Rough figures, taken from calculations and perturbed at random

| formula | symmetry | system | functional | remark | result |
|---|---|---|---|---|---|
| HfZrO4 | Pc | Ga_Hf-Sc_Hf pair, an ordered alloy | approximate HSE06 | the host may rearrange around Ga_Hf–Sc_Hf(+1); a lower state of Ga_Hf–Sc_Hf(+1) may be missing; the host may rearrange around Ga_Hf–Sc_Hf(0) | transition level above valence band (+1/0) 0.69 eV |
| 4H-SiC | - | vacancy left by a missing Si atom and the C vacancy side by side | approximate HSE06 | - | ε(-1/-2) referenced to the valence band edge 2.08 eV |
| beta-Si3N4 | P63/m | P_Si-Ti_Si pair | approximate HSE06 | some electrons of P_Si–Ti_Si(-3) may be the host's own; some electrons of P_Si–Ti_Si(-4) may be the host's own; P_Si–Ti_Si(-4) may not be converged | thermodynamic charge transition level (-3/-4) from the valence band 5.48 eV |
| zinc-blende GaAs | - | selenium substituting for arsenic beside an O_As substitution | approximate HSE06 | the host may rearrange around O_As–Se_As(0); the host may rearrange around O_As(-1) | fixed-charge binding energy for O_As(-1) + Se_As(+1) → O_As–Se_As(0) 1.07 eV |
| α-Al2O3 | R-3c | Cl on the O site paired with Y at an Al site | approximate HSE06 | the host may rearrange around Cl_O–Y_Al(-1) | +1/-1 thermodynamic level (from VBM) 8.75 eV |
| diamond cubic Si | Fd-3m | first-neighbour pair formed by an extra H atom between lattice sites and Au occupying one Si site | approximate HSE06 | at or just beyond a band edge in HSE06 | (+2/+1) level measured from the valence band maximum -0.07 eV |
| 2H-AlN | - | complex of S in place of one N atom and a V_Al vacancy | approximate HSE06 | S_N–v_Al can rearrange into a lower defect; v_Al can rearrange into a lower defect | complex binding energy with E_F at mid-gap 3.35 eV |
| diamond | - | B_C-Sn_C pair | approximate HSE06 | - | complex binding energy for total charge +1 1.85 eV |
| MgO | Fm-3m | vacancy on the Mg sublattice in the first coordination shell of Al occupying one Mg site | approximate HSE06 | - | binding energy for Al_Mg(+1) + v_Mg(-2) → Al_Mg–v_Mg(-1) 0.49 eV |
| tetragonal GeO2 | - | Ga substituting for Ge with an interstitial H atom as its nearest neighbour | approximate HSE06 | - | binding energy with pair and constituents neutral 4.04 eV |
| LaAlO3 | R-3c | Sn in interstitial configuration with charge 0, rhombohedral | approximate r2SCAN | r2SCAN's barrier changed by -0.60 eV from the smaller supercell to the larger, so it may not be converged in the cell's size | migration barrier (in all three dimensions) 1.68 eV |
| hafnon (HfSiO4) | - | B on Si's site next to interstitial H | approximate HSE06 | - | fixed-charge binding energy for B_Si(-1) + H_i(-1) → B_Si–H_i(-2) -0.97 eV |
| diamond-cubic Ge | Fd-3m | C_Ge-In_Ge complex | approximate HSE06 | - | energy released by the reaction C_Ge(0) + In_Ge(-1) → C_Ge–In_Ge(-1) 0.61 eV |
| HfO2 | Pca21 | Ni in interstitial configuration in charge state 0, polar orthorhombic | approximate r2SCAN | - | migration barrier (along [0 0 1]) 1.53 eV |
| wurtzite GaN | - | As on N's site next to interstitial Ga | approximate HSE06 | - | binding energy evaluated at the valence band's top -0.11 eV |
| 2H-MoS2 | - | Cl on S's site next to O on S's site | approximate HSE06 | - | binding energy (positive if they attract) (Cl_S(+1) + O_S(0) → Cl_S–O_S(+1)) -0.3 eV |